| Crystal | Theory | Remark | Predicted optical gap E$_{opt}$ from Tauc extrapolation [eV] |
|---|---|---|---|
| amorphous Si-Ca-La-O (cation ratio Si:Ca:La = 63:20:17) | ML-r2SCAN with HSE06's shift | a learned potential made the glass; this method failed a lab check | 6.56 |